## amorphous S48Ge35Zn17 oxide
ML-r2SCAN+rVV10 results
remark: a learned potential made the glass
E_form: -1.77 eV/atom

## a-Pb13.8Ti11.3Bi10.1La5.3O59.5
ML-r2SCAN+rVV10 results
remark: a learned potential made the glass
E_form: -2.30 eV/atom

## a-Zr32.6Al5.4Sr3.3O23.5N35.3
ML-r2SCAN+rVV10 results
remark: a learned potential made the glass
E_form: -2.36 eV/atom

## amorphous Ir94B6 oxynitride with 82% N
ML-r2SCAN+rVV10 results
remark: a learned potential made the glass
E_form: -0.10 eV/atom